| Crystal | Space group | Method | Lowest plasmon energy [eV] |
|---|---|---|---|
| Tm2Co7B3 | P4mm | ML-r2SCAN meta-GGA | 17 |
| BaSrMg2GaNi | P-1 | ML-r2SCAN meta-GGA | 10 |
| Y3AsSb2 | P-3m1 | ML-r2SCAN meta-GGA | 15 |
| SrAu3V4 | P4/mmm | ML-r2SCAN meta-GGA | 12 |
| Sr2Ni4ZnSn3 | P-4m2 | ML-r2SCAN meta-GGA | 13 |
| BaTl3Se3 | R-3 | ML-r²SCAN+rVV10 | 7 |
| LaPd2Sn | Pnma | ML-r2SCAN meta-GGA | 12 |
| SrNiZn | C2/m | ML-r2SCAN meta-GGA | 9 |
| Nd3Sn2Bi3O7 | I4/mmm | ML-r2SCAN meta-GGA | 3 |
| Zr4C3Ga | Pc | ML-r2SCAN meta-GGA | 18 |
| Mn4Ni2SnBi | P-4m2 | ML-r2SCAN meta-GGA | 15 |
| Ba6PdAu5 | Cmmm | ML-r2SCAN meta-GGA | 8 |